## Y3MgCu2 in Cmmm
ML-r2SCAN results
plasma frequency: 3.63 eV

## Ba2SiGePt4 in P21/m
ML-r2SCAN results
plasma frequency: 3.55 eV

## Ho3InB9Pt in Cmcm
ML-r2SCAN, from the Fermi surface results
mean plasma frequency: 2.88 eV

## Sc2NiIn9 in P4/mmm
ML-r2SCAN results
plasma frequency: 4.66 eV

## Hf5CuSn3 in P63/mcm
ML-r2SCAN results
plasma frequency: 3.06 eV

## Ba2SrCa in P21212
ML-r2SCAN results
plasma frequency: 1.17 eV

## Mg5Ga4Bi in P4/mmm
ML-r2SCAN results
plasma frequency: 8.84 eV

## CrRhGa in P-62m
ML-r2SCAN results
plasma frequency: 2.53 eV

## Ca8ZnInPt6 in Pm-3m
ML-r2SCAN results
plasma frequency: 4.45 eV

## Zn5Ni4MoP6 in P4/nmm
ML-r2SCAN results
plasma frequency: 2.90 eV

## YBi2Zn3 in Cmcm
ML-r2SCAN results
plasma frequency: 3.93 eV

## Ti11Ag5 in Pm
ML-r2SCAN results
plasma frequency: 1.87 eV

## Ni5Sb3 in I-4m2
ML-r2SCAN results
plasma frequency: 3.92 eV

## AlRu2Rh in P-6m2
ML-r2SCAN results
plasma frequency: 5.43 eV

## HfRhPdSn in F-43m
ML-r2SCAN results
plasma frequency: 4.22 eV

## Mg2Mn6I in Fm-3m
ML-r2SCAN results
plasma frequency: 2.65 eV

## SrNiBi2 in P4/nmm
ML-r2SCAN+rVV10 results
plasma frequency: 4.68 eV

## LaNiNb2N4 in Cmcm
ML-r2SCAN results
plasma frequency: 2.16 eV

## SrCoAl4 in Pmma
ML-r2SCAN results
plasma frequency: 3.33 eV

## Y6Zn2S3 in C2/m
ML-r2SCAN results
plasma frequency: 2.30 eV

## Ba3V6Cu3Si2Pd27 in R-3
ML-r2SCAN results
plasma frequency: 1.81 eV

## Ca2CuZn4Al3 in P-4m2
ML-r2SCAN results
plasma frequency: 5.94 eV

## ErCr2Ge2 in I4/mmm
ML-r2SCAN results
plasma frequency: 2.99 eV

## Ta2Nb4C3As3 in P2/m
ML-r2SCAN results
plasma frequency: 4.34 eV

## Ni4AuPt in C2/m
ML-r2SCAN results
plasma frequency: 5.39 eV

## MgIrSn3 in C2/m
ML-r2SCAN results
plasma frequency: 3.44 eV

## TaNbGe4 in C2/m
ML-r2SCAN results
plasma frequency: 5.72 eV

## KPr2Al12Ni2P11 in P1
ML-r2SCAN results
plasma frequency: 0.65 eV

## Ti5Mn3CoRh5 in P21/m
ML-r2SCAN results
plasma frequency: 2.53 eV

## Zr8FeAg3 in C2/m
ML-r2SCAN results
plasma frequency: 2.67 eV

## La2Pd3Zn6 in P-62m
ML-r2SCAN results
plasma frequency: 4.06 eV

## Ba2Y6Ti3V24Zn3 in Amm2
ML-r2SCAN results
plasma frequency: 1.52 eV